A fitted model's guesses for known or invented materials.

ML-r²SCAN+rVV10 shifted to the HSE06 gap run on PrLuSe3 (Pnma) finished: direct absorption edge (α = 10 μm⁻¹) = 2.95 eV
ML-r²SCAN shifted to the HSE06 gap run on EuO24Pr3Sb4Sr8 (P1, no. 1) finished: direct absorption edge (α = 10 μm⁻¹) = 5.27 eV
ML-r²SCAN+rVV10 shifted to the HSE06 gap run on C12H8N2O6U (Cc, no. 9) finished: direct absorption edge (α = 10 μm⁻¹) = 4.37 eV
ML-r²SCAN shifted to the HSE06 gap + spin-orbit coupling run on Br6CsNaSn (P312, no. 149) finished: direct absorption edge (α = 10 μm⁻¹) = 3.74 eV
ML-r²SCAN+rVV10 shifted to the HSE06 gap run on Ba2ReS4 (P2_1/m, no. 11) finished: direct absorption edge (α = 10 μm⁻¹) = 1.96 eV
ML-r²SCAN+rVV10 shifted to the HSE06 gap run on C32H30Cu2N6O6 (P-1, no. 2) finished: direct absorption edge (α = 10 μm⁻¹) = 4.36 eV
ML-r²SCAN+rVV10 shifted to the HSE06 gap run on AgBrClCs (Cmcm, no. 63) finished: direct absorption edge (α = 10 μm⁻¹) = 4.75 eV
ML-r²SCAN+U shifted to the HSE06 gap run on SiMnO4 (P21/c) finished: direct absorption edge (α = 10 μm⁻¹) = 3.21 eV
ML-r²SCAN+rVV10 shifted to the HSE06 gap run on CaMgGeO4 (Pnma) finished: direct absorption edge (α = 10 μm⁻¹) = 6.36 eV
ML-r²SCAN+rVV10 shifted to the HSE06 gap run on C18H12ICu2N4O2 (Ama2) finished: direct absorption edge (α = 10 μm⁻¹) = 2.89 eV
ML-r²SCAN+rVV10 shifted to the HSE06 gap run on VH7C9BrClO3 (I-4) finished: direct absorption edge (α = 10 μm⁻¹) = 3.81 eV
ML-r²SCAN shifted to the HSE06 gap run on Ba2F5Se (Pnnm, no. 58) finished: direct absorption edge (α = 10 μm⁻¹) = 2.84 eV